Surrogate-model predictions for real and hypothetical materials (not first-principles results)

C2H6TeOCl4 (space group P-1) by ML-r2SCAN+rVV10 shifted to the HSE06 gap => birefringence at long wavelengths 0.081